ML-r²SCAN gives Y2ThO5 (space group Pnma, #62) a hole-polaron mass m_pol of 5 m₀.
ML-r²SCAN gives Y3Mn7Ga2 (space group I4/mmm, #139) a ρ × λ (worst axis) of 65 ×10⁻¹⁶ Ω m².
ML-HSE06 predicts that a substitutional tellurium impurity at the iodine site (Te_I) in BiI3 (space group R-3, #148) (remark: further charges may be stable) has a charge-state transition level (0/−) under the CBM of 2.0 eV.
ML-r²SCAN gives ScSiSe3 (space group P63mc, #186) a r²SCAN bandgap excluding SOC of 1.4 eV.
ML-r²SCAN predicts that TaMoC (space group P-62m, #189) has an interband part of Im ε(ω) at a photon energy of 1.25 eV of 19.
ML-r²SCAN predicts that YHfF7 (space group P21, #4) has a piezoelectric stress coefficient e_33 maximized over crystal orientation of 0.3 C/m².
ML-r²SCAN predicts that Mg2RuSeO3 (space group Cmcm, #63) has an electron mass parallel to the c-axis of 2.5 m₀.
ML-r²SCAN gives La2SiSb (space group Cmcm, #63) an interband part of Im ε(ω) at a photon energy of 0.75 eV of 16.